ML-GW (G0W0@HSE06) predicts that BaZn4Se5 (space group P-4m2) has an estimated bandgap of 2.65 eV.
ML-r2SCAN+rVV10 predicts that melt-quenched amorphous Hf₀.₉₆Zr₀.₀₄O₂ (remark: a learned potential made the glass) has a formation energy per atom (E_form) of -3.73 eV per atom.
ML-DFT-r2SCAN predicts that a crystalline IrNb gate on a-Al₂O₃ (remark: a learned potential made the glass) has an ideal work of separation with unrelaxed surfaces of 3.34 J/m².
an ML model of the study of a defect (r2SCAN, against HSE06's band edges) gives an Ir_{Zr} center in U₂ZrO₈ (space group P2₁3) (remark: further charges may be stable) a defect formation enthalpy at mid-gap EF under the growth conditions most favourable to the defect of 1.66 eV.
ML-r2SCAN with HSE06's shift predicts that amorphous Si13Ge4Te83 (remark: a learned potential made the glass; this method failed a lab check) has an estimated Tauc gap of 0.71 eV.
ML-DFT-r2SCAN gives Sr₃Sc₂Ta₄O₁₆ (space group P2₁/c) a G-modulus of 87 GPa.
ML-r2SCAN+rVV10 predicts that a stack of two CuI monolayers (remark: this method failed a lab check) has a separation work of 0.255 J/m².
an ML model of an optimally tuned hybrid with spin-orbit coupling gives CdZnAl₇Mg₇Li₇As₁₈ (space group P1) an estimated bandgap of 1.74 eV.
ML-DFT-r2SCAN gives a dilute Ga solute in Pd (space group Im-3m) a ΔH_sol (elemental solute reference) of -2.04 eV.
ML-r2SCAN+rVV10 predicts that monolayer GaSe on NiTe2 has a work of separation without relaxation of 0.26 J/m².
ML-DFT-r2SCAN gives a CoTi gate on a-SiO₂ (remark: a learned potential made the glass; this method failed a lab check) an effective workfunction Φ_eff of 3.73 eV.
ML-DFT-r2SCAN gives Mg2RhPd3 (space group Fmmm) a Drude plasma energy ħΩ_p of 4.32 eV.
ML-DFT-HSE06 predicts that AgMoO₆P(010) (space group P2₁/c) (from the bulk band edges) has an ionization potential (IP) of 7.95 eV.
ML-DFT-r2SCAN predicts that V₄SnO₁₂(001) (space group P1̄) has a surface energy γ of 0.41 J/m².
ML-DFT-r2SCAN predicts that the (001) surface of Hf2Zn2N (space group P-1) has a work function Φ of 4.27 eV.
ML-DFT-r2SCAN gives Pt₄MgBa₂B₃ (space group P4̄m2) a bulk modulus of 99 GPa.
an ML model of a learned potential predicts that melt-quenched amorphous Si₀.₈₁Sc₀.₁₉OxNy (N/(N+O) = 0.22) has a density of 2.66 g/cm3.
ML-r2SCAN+rVV10 with HSE06 band edges gives the barium fluoride (111)–beryllium(0001) interface an electron injection barrier of 3.41 eV.
ML-HSE06 + spin-orbit coupling predicts that the junction between AlₓGa₁₋ₓP (x = 0.125) and GaAs₀.₈₁₂₅P₀.₀₆₂₅Sb₀.₁₂₅, coherently strained to (001)-oriented InP (remark: this method failed a lab check) has a conduction band step from the first layer to the second layer of -0.12 eV.
ML-DFT-r2SCAN predicts that Nb₂Sr₄O₉(0001) (space group P3̄c1) has an ionization potential (IP) of 3.01 eV.
ML-r2SCAN+rVV10 predicts that tetragonal silver gallium selenide (101) deposited on trigonal platinum disulfide (0001) (remark: this method failed a lab check) has an interface separation energy of 0.26 J/m².
ML-r2SCAN+rVV10 with HSE06 band edges predicts that 1L tin monoxide on a ruthenium aluminide (110) electrode (remark: this method failed a lab check) has an electron injection barrier of 1.87 eV.
ML-DFT-r2SCAN gives IrGd₂O₅ (space group P4₂/m) a bulk modulus of 156 GPa.
ML-DD-RSH-CAM gives Sr on O's site in Sn(SeO3)2 (space group P21/c) (remark: further charges may be stable) a (0/−) acceptor level above the valence band of 4.94 eV.
ML-DFT-r2SCAN predicts that the (100) facet of calcium chromite (CaCr₂O₄) (space group Fd3̄m) has an ionization potential (IP) of 3.83 eV.
ML-DFT-r2SCAN predicts that ZrBaNaF₇(100) (space group Pnma) has an ionization potential (IP) of 8.32 eV.
ML-HSEsol predicts that Cs₅Se₃ (space group I4/m) has an optical dielectric constant of 3.72.
ML-DFT-r2SCAN gives In₂Au₆Y (space group C2/m) a Drude plasma energy ħΩ_p of 5.19 eV.
ML-DFT-r2SCAN predicts that Li4AsCl (space group R-3m) has a G-modulus of 23.6 GPa.
ML-r2SCAN+rVV10 predicts that Sr₂P₃Se₉I(0001) (space group P3̄) has an ionization potential (IP) of 6.19 eV.
ML-r2SCAN+rVV10 predicts that monoclinic arsenic telluride (001) deposited on trigonal MgAl₂C₂(0001) (remark: this method failed a lab check) has an interface separation energy of 0.54 J/m².
ML-RPBE predicts that the (311) facet of zinc selenide (ZnSe) (space group F4̄3m) has an adsorption energy of atomic carbon at the GGA-RPBE level of 4.80 eV.